Estimated by a model fitted to DFT

At the surrogate HSE06 level, the P_N-Cr_i pair in wurtzite GaN (P63mc) (remark: shallow levels aren't counted) shows a ε(+2/+1) − E_V of 1.75 eV.
At the estimated HSE06 level, substitutional Sb on the Si sublattice next to a Cr interstitial in silicon (remark: shallow levels aren't counted) shows a thermodynamic +2/+1 level above the valence band of 0.7 eV.
At the ML-estimated HSE06 level, the F_As-V_As complex in cubic BAs (remark: shallow levels aren't counted) shows a +1/0 thermodynamic level (from VBM) of 0.91 eV.
At the estimated HSE06 level, a nearest-neighbor pair of an extra, interstitial N atom and Hf at an In site in bixbyite In2O3 (remark: shallow levels aren't counted) shows an energy of the +2/+1 transition above the valence band top of 1.53 eV.
According to surrogate HSE06, the Si-on-C substitution next to Zn occupying one Si site in 4H-SiC (remark: shallow levels aren't counted) has an energy of the 0/-1 transition above the valence band top of 1.16 eV.
According to ML-HSE06, one C atom in place of a host O atom with a single In atom replacing Zr as its nearest neighbour in m-ZrO2 (remark: shallow levels aren't counted) has a transition level above valence band (+3/+2) of 2.98 eV.
At the ML-estimated HSE06 level, the Lu_Zr-Y_Hf complex in Hf0.5Zr0.5O2 in hafnia's polar orthorhombic form, with Hf and Zr in alternate (001) planes (remark: shallow levels aren't counted) shows a ε(0/-2) − E_V of 1.03 eV.
According to ML-HSE06, a single Zn atom replacing Si in the first coordination shell of one F atom in place of a host O atom in α-quartz SiO2 (P3221) (remark: shallow levels aren't counted) has a +1/0 ionization level above the VBM of 0.62 eV.
At the surrogate HSE06 level, Sn on Al's site next to a vacancy of O in α-Al2O3 (remark: shallow levels aren't counted) shows a transition level above valence band (+1/0) of 5.61 eV.
At the surrogate HSE06 level, Li on Ga's site next to interstitial Ga in monoclinic Ga2O3 (remark: shallow levels aren't counted) shows a transition level above valence band (+3/+2) of 0.27 eV.
At the ML-HSE06 level, the first-neighbour pair formed by P occupying one Si site and a single Be interstitial in β-Si3N4 (remark: shallow levels aren't counted) shows a +3/+1 level relative to the VBM of 1.76 eV.
According to surrogate HSE06, a complex of a K interstitial and a Na atom at an interstitial site in MgO (Fm-3m) (remark: shallow levels aren't counted) has a transition level above valence band (+2/0) of 6.42 eV.
According to estimated HSE06, the first-neighbour pair formed by the Mg_Ca substitutional defect and the As_Ca substitutional defect in fluorite CaF2 (remark: shallow levels aren't counted) has a +2/+1 thermodynamic level (from VBM) of 2.44 eV.
According to ML-HSE06, Br at a site normally held by N in the first coordination shell of the N_i defect in zinc-blende BN (remark: shallow levels aren't counted) has a +1/-1 charge-state transition energy above the VBM of 5.24 eV.
According to ML-estimated HSE06, Si on the C sublattice next to the Sr-on-C substitution in diamond (remark: shallow levels aren't counted) has a transition level above valence band (+1/0) of 0.92 eV.
According to ML-predicted HSE06, the Y_Al-Mn_i pair in wurtzite AlN (P63mc) (remark: shallow levels aren't counted) has a transition level for +3/+2 relative to the VBM of 0.71 eV.